Values estimated by a neural network for real and hypothetical materials:

ML-r2SCAN+U run on MgNd2NiO5 (space group Immm) finished: lateral contraction ratio ν = 0.279